According to ML-r2SCAN meta-GGA, V3InSr4 (P21/c) has a permittivity at 633 nm (ε2) of 13.9.

At the ML-r²SCAN+U+rVV10 shifted to the HSE06 gap level, FeYCsBr6 (P312) shows a refractive index at 589 nm (across c) of 1.80.

According to ML-r2SCAN meta-GGA, Ag6GeAl (P-6m2) has a universal anisotropy index of 0.48.

At the ML-r2SCAN meta-GGA level, CdCu2SiPo2S2 (Fmm2) shows a largest longitudinal g of 44 mV m/N.

According to ML-r²SCAN+rVV10 with HSE06 band edges, the cubic Nb3Pt(100)/tetragonal ZnF2(110) interface (remark: this method failed a lab check) has a hole barrier of 4.95 eV.

According to ML-r2SCAN meta-GGA, Ga7Ni5La (Imm2) has a states at the Fermi level of 0.435 per eV per atom.

According to ML-r2SCAN meta-GGA, Ga3FeBi (Pm-3m) has a lowest plasmon of 14.7 eV.

According to ML-r2SCAN meta-GGA, TaAgCaO4 (Pnma) has an isochoric specific heat at 298 K of 0.355 J/(g K).

At the ML-r²SCAN + spin-orbit coupling level, TaIrCd2O6 (Fm-3m) shows a valence spin splitting coefficient α of 0.0000 eV Å.

At the ML-r²SCAN+rVV10 shifted to the HSE06 gap level, Ag2TeBr6 (R-3) shows a birefringence at long wavelengths of 0.082.

At the ML-r2SCAN meta-GGA level, MgNi2GeAs (I4mm) shows an interband ε2 (1.25 eV) of 17.8.

At the ML-r2SCAN meta-GGA level, Ni5Pt7 (C2/m) shows a reflectance (550 nm) of 69.0 %.

At the ML-r2SCAN meta-GGA level, In6MgGe2 (P-3m1) shows an absorption of a small sphere in water (700 to 1350 nm) of 1.53 μm²/μm³.

According to ML-r2SCAN meta-GGA, NiMoZr4 (F-43m) has an elastic constant (C44) of 37.1 GPa.

At the ML-r²SCAN+rVV10 shifted to the HSE06 gap level, InH6As3O6 (Aem2) shows a birefringence at 589 nm of 0.036.

At the ML-r²SCAN + spin-orbit coupling level, Tl2GeThSe4 (P2/m) shows a r2SCAN gap with the coupling of 1.05 eV.